C₁₄H₁₂Br₂O₆Zn (C2/c) by ML-r²SCAN+rVV10 → m*_DOS,h 8.0 m_e
C₁₄H₃₈N₄MnO₁₀ (P-1) by ML-r²SCAN+rVV10 → μ_0M_s 0.087 T
Ba₄Y₂ScAg₂Pt₃ (R-3m) by ML-DFT-r2SCAN → largest phonon band gap 15 1/cm
Cu₂Ni₃S₄ (R3m) by ML-r²SCAN+rVV10 → spin polarization at the Fermi level 4 %
La₈RhGa₂ (C2/m) by ML-DFT-PBEsol → Young's modulus of elasticity 40.2 GPa
Gd₃TaIn₉Ni₃O₂₄ (C2/m) by ML-DFT-HSE06 → estimated direct band gap 1.70 eV
HfTi₅InSnIr₂ (P4/mmm) by ML-DFT-r2SCAN → maximum atomic magnetic moment μ_max 0.51 μB
CdAl₃As₄ (I-42m) by ML-DFT-r2SCAN → wavelength at the reflectance minimum 685 nm